Estimated by a model fitted to DFT

Task: estimate the estimated HSE06 result for Ag on Al's site next to Hf on Al's site in wurtzite AlN (P63mc) (remark: shallow levels aren't counted).
Answer: (+1/0) donor level above the valence band 0.73 eV

Task: estimate the ML-predicted HSE06 result for the strontium–beryllium complex (Sr_{W}–Be_{W}) in 2H-tungsten(IV) selenide.
Answer: binding energy Eb (Be_{W}⁰ + Sr_{W}⁰ -> (Be_{W}-Sr_{W})⁰, positive = bound) 2.2 eV

Task: estimate the ML-estimated HSE06 result for the sodium–carbon complex (Naᵢ–C_{N}) in h-boron nitride (P6₃/mmc).
Answer: binding energy Eb (neutral defects, positive = bound) 4.31 eV

Q: What does estimated HSE06 give for the sodium–fluorine complex (Naᵢ–Fᵢ) in wurtzite gallium mononitride?
A: The binding energy Eb (neutral defects, positive = bound) is 3.37 eV.